Surrogate-model predictions

Sr(001) on HfN(001) (rock salt structure) by surrogate r2SCAN+rVV10 (remark: this method has passed no lab check, and failed one on pairs that react) → interface separation energy 1.05 J/m2
Pd7Se4(010)/LiC(011) by surrogate r2SCAN+rVV10 (remark: this method failed a lab check: work of separation) → work of separation per unit area 1.28 J/m2
P4/mbm Ta3B2(100) on P4mm BaTiO3(100) by surrogate r2SCAN+rVV10 (remark: this method failed a lab check: work of separation) → work of separation per unit area 3 J/m2
TiAl(110)/MoSe2(0001) by surrogate r2SCAN+rVV10 (remark: this method failed a lab check: work of separation) → work of separation per unit area 0.87 J/m2
NbB2(0001)/Ti3AlC2(0001) by surrogate r2SCAN+rVV10 → work of separation per unit area 7.42 J/m2
CaWO4(001)/hexagonal BN(0001) by surrogate r2SCAN+rVV10 → work of separation per unit area 0.34 J/m2
Hf2Si(211)/ZrRh3(100) by surrogate r2SCAN+rVV10 → work of separation per unit area 5.08 J/m2
Ba3P4(110)/YCuO2(11-20) by surrogate r2SCAN+rVV10 → work of separation per unit area 1.26 J/m2
Pm-3m ScPt3(110) on Pm-3m SrTl(100) by surrogate r2SCAN+rVV10 → work of separation per unit area 3.12 J/m2
Pb(111) in contact with rock salt-structured VN(110) by surrogate r2SCAN+rVV10 (remark: this method has passed no lab check, and failed one on pairs that react) → interface separation energy 1.52 J/m2
Be2C(111)/Th2N2Te(103) by surrogate r2SCAN+rVV10 → work of separation per unit area 1.01 J/m2
WB2(0001)/GeAsSe(001) by surrogate r2SCAN+rVV10 (remark: this method failed a lab check: work of separation) → work of separation per unit area 2.2 J/m2
V(110)/Li3P(0001) by surrogate r2SCAN+rVV10 (remark: this method failed a lab check: work of separation) → work of separation per unit area 1.42 J/m2
AgScSe2(0001)/Pd3P2S8(0001) by surrogate r2SCAN+rVV10 → work of separation per unit area 0.39 J/m2
Nb3B4(001)/SrAg5(10-10) by surrogate r2SCAN+rVV10 → work of separation per unit area 2.64 J/m2
ZnAl2Se4(100)/SiS2(010) by surrogate r2SCAN+rVV10 → work of separation per unit area 0.15 J/m2
WSi2(101)/Mg3Sb2(10-11) by surrogate r2SCAN+rVV10 (remark: this method failed a lab check: work of separation) → work of separation per unit area 1.15 J/m2
TiSi(110)/ferroelectric orthorhombic ZrO2(110) by surrogate r2SCAN+rVV10 (remark: this method failed a lab check: work of separation) → work of separation per unit area 1.84 J/m2
Ir(111) in contact with V-terminated 211 MAX-structured V2AlC(0001) by surrogate r2SCAN+rVV10 (remark: this method has passed no lab check, and failed one on pairs that react) → interface separation energy 6.29 J/m2
CoSi2(111)/RbTmO2(10-11) by surrogate r2SCAN+rVV10 (remark: this method failed a lab check: work of separation) → work of separation per unit area 0.64 J/m2
Ni(111) on Nb-ended NbB2(0001) (aluminium diboride structure) by surrogate r2SCAN+rVV10 (remark: this method has passed no lab check, and failed one on pairs that react) → interface separation energy 5.31 J/m2
Pd(111) in contact with FeSi-structured RhSi(001) by surrogate r2SCAN+rVV10 (remark: this method has passed no lab check, and failed one on pairs that react) → interface separation energy 3.63 J/m2
In(110)/ZrSi2(021) by surrogate r2SCAN+rVV10 → work of separation per unit area 1.36 J/m2
hexagonal CdS(11-20)/Ca4P2O(001) by surrogate r2SCAN+rVV10 → work of separation per unit area 0.75 J/m2
NiAl(110) in contact with SiO2(110) (rutile type) by surrogate r2SCAN+rVV10 (remark: this method failed a lab check: a work of adhesion's change between two substrates) → interface separation energy 0.78 J/m2
Im-3m Na(110) on Fd-3m Y2Ti2O7(110) by surrogate r2SCAN+rVV10 (remark: this method failed a lab check: work of separation) → work of separation per unit area 0.85 J/m2
Im-3m Na(110) on P63/mcm Y5Ge3(10-10) by surrogate r2SCAN+rVV10 → work of separation per unit area 0.96 J/m2
Al(100)/MoP2(010) by surrogate r2SCAN+rVV10 → work of separation per unit area 1.64 J/m2
bcc W(110)/Ga2S3(010) by surrogate r2SCAN+rVV10 (remark: this method failed a lab check: work of separation) → work of separation per unit area 1.76 J/m2
F-43m GaP(110) on I-4 Cu2ZnSnSe4(001) by surrogate r2SCAN+rVV10 → work of separation per unit area 0.77 J/m2
PdAs2(110)/AgAlO2(10-10) by surrogate r2SCAN+rVV10 (remark: this method failed a lab check: work of separation) → work of separation per unit area 0.68 J/m2
Fm-3m Ag(100) on Fd-3m ZrMo2(111) by surrogate r2SCAN+rVV10 → work of separation per unit area 3.01 J/m2